Machine-learning estimates, not calculations

| Compound | Symmetry | Case | Functional | Remark | Result |
|---|---|---|---|---|---|
| rock-salt ZrN | - | vacancy-assisted diffusion of substitutional Ru on Zr sites | estimated DFT-r2SCAN | - | migration barrier 3.74 eV |
| wurtzite ZnO | P63mc | vacancy of O next to interstitial Ni | surrogate DFT-HSE06 | - | pairing energy (positive if bound) for Fermi level at the conduction band minimum 0.53 eV |
| beta-Ga2O3 | C2/m | defect pair of a vacancy on the Ga sublattice and Mo at the Ga position | surrogate DFT-HSE06 | - | pairing energy (positive if bound) for Fermi level at the conduction band minimum 0.49 eV |
| tetragonal ZrO2 | - | S hopping between interstitial positions, q=0 | ML-DFT-HSE06 | - | migration barrier 0.96 eV |
| HfO2 | Pca21 | defect pair of Na at the Hf position and Lu at the Hf position | surrogate DFT-HSE06 | - | pairing energy (positive if bound) for Fermi level at the conduction band minimum -0.42 eV |
| In2O3 | Ia-3 | Pd migration by the interstitial mechanism, bixbyite, charge +4 | estimated DFT-r2SCAN | - | migration barrier 1.73 eV |
| anatase TiO2 | - | Mn hopping between interstitial positions, q=0 | ML-DFT-HSE06 | - | migration barrier 0.91 eV |
| h-BN | - | defect pair of Na at the B position and Mn at the B position | surrogate DFT-HSE06 | - | pairing energy (positive if bound) for Fermi level at the valence band maximum 1.8 eV |
| c-Si | - | defect pair of Cl on a lattice site and B on a lattice site | surrogate DFT-HSE06 | - | pairing energy (positive if bound) for Fermi level at the conduction band minimum 0.55 eV |
| wurtzite AlN | P63mc | Mn on Al's site next to Ti on Al's site | ML-estimated DFT-HSE06 | - | pairing energy (positive if bound) for (Mn_Al–Ti_Al)^{×} from Mn_Al′ + Ti_Al^{•} 0.77 eV |
| cubic BAs | - | defect pair of a Ni interstitial defect and F at the As position | surrogate DFT-HSE06 | - | pairing energy (positive if bound) for (F_As–Ni_i)′′ from F_As′′ + Ni_i^{×} 1.1 eV |
| InGaZnO4 | P2/m | defect pair of W at the In position and Be at the Zn position, an ordered alloy | ML-estimated DFT-HSE06 | shallow levels aren't counted | (2+/1+) thermodynamic transition level above the valence band edge 2.67 eV |
| diamond (C) | - | defect pair of a Ni interstitial defect and Bi on a lattice site | estimated DFT-HSE06 | shallow levels aren't counted | (0/1-) thermodynamic transition level above the valence band edge 3.97 eV |
| theta-Al2O3 | - | defect pair of a K interstitial defect and N at the O position | surrogate DFT-HSE06 | shallow levels aren't counted | (1+/0) thermodynamic transition level above the valence band edge 1.91 eV |
| molybdenite (MoS2) | P63/mmc | defect pair of a vacancy on the Mo sublattice and Hf at the Mo position | surrogate DFT-HSE06 | - | pairing energy (positive if bound) for (Hf_Mo–V_Mo)^{×} from Hf_Mo^{×} + V_Mo^{×} 1.09 eV |
| alpha-quartz SiO2 | P3221 | As on O's site next to F on O's site | surrogate DFT-HSE06 | - | pairing energy (positive if bound) for (As_O–F_O)^{×} from As_O′ + F_O^{•} 2.75 eV |
| zinc-blende ZnTe | - | defect pair of F at the Te position and Ag at the Zn position | ML-DFT-HSE06 | shallow levels aren't counted | (0/2-) thermodynamic transition level above the valence band edge 1.88 eV |
| CaF2 | Fm-3m | Pd migration by the interstitial mechanism, fluorite-type, charge +2 | estimated DFT-HSE06 | - | migration barrier 2.09 eV |
| SiC | P63mc | Re migration by the interstitial mechanism, 4H, charge +1 | ML-DFT-r2SCAN | - | migration barrier 2.68 eV |
| cuprite Cu2O | - | defect pair of a Cl interstitial defect and Mo at the Cu position | surrogate DFT-HSE06 | - | pairing energy (positive if bound) for (Mo_Cu–Cl_i)′ from Mo_Cu^{×} + Cl_i′ 0.41 eV |
| diamond-cubic Ge | Fd-3m | interstitial O next to interstitial vanadium (V, which isn't a vacancy) | ML-predicted DFT-HSE06 | - | pairing energy (positive if bound) for Fermi level in the middle of the gap 0.68 eV |
| rutile SnO2 | P42/mnm | defect pair of S at the O position and Li at the Sn position | estimated DFT-HSE06 | - | pairing energy (positive if bound) for (Li_Sn–S_O)^{•••} from Li_Sn′ + S_O^{••••} 6.43 eV |
| 2H-WS2 | P63/mmc | vacancy of W next to interstitial Na | surrogate DFT-HSE06 | - | pairing energy (positive if bound) for (V_W–Na_i)^{×} from V_W′ + Na_i^{•} 0.85 eV |
| Si2N2O | Cmc21 | defect pair of Mg at the Si position and Be at the Si position | estimated DFT-HSE06 | shallow levels aren't counted | (2-/3-) thermodynamic transition level above the valence band edge 2.82 eV |
| alpha-SnO | P4/nmm | defect pair of a Li interstitial defect and a vacancy on the Sn sublattice | ML-predicted DFT-HSE06 | - | pairing energy (positive if bound) for Fermi level at the conduction band minimum 1.48 eV |
| rock-salt TiC | - | vacancy-assisted diffusion of substitutional Li on C sites | estimated DFT-r2SCAN | - | migration barrier 4.29 eV |
| zircon (ZrSiO4) | - | defect pair of W at the Zr position and Ca at the Zr position | surrogate DFT-HSE06 | shallow levels aren't counted | (2+/0) thermodynamic transition level above the valence band edge 0.39 eV |
| garnet Y3Al5O12 | - | Sr hopping between interstitial positions, q=+2 | estimated DFT-r2SCAN | - | migration barrier 0.94 eV |
| β-Si3N4 | - | defect pair of a H interstitial defect and Te at the N position | surrogate DFT-HSE06 | - | pairing energy (positive if bound) for (Te_N–H_i)′′ from Te_N′ + H_i′ 0.03 eV |
| ZB GaAs | - | defect pair of an O interstitial defect and Cu at the Ga position | ML-estimated DFT-HSE06 | - | pairing energy (positive if bound) for (Cu_Ga–O_i)′ from Cu_Ga′ + O_i^{×} 0.17 eV |
| hcp Ru | - | vacancy-assisted diffusion of substitutional H on Ru sites | ML-DFT-r2SCAN | - | migration barrier 1.15 eV |
| HfSiO4 | I41/amd | F on O's site next to Mn on Hf's site | surrogate DFT-HSE06 | - | pairing energy (positive if bound) for neutral pair from neutral constituents 4.41 eV |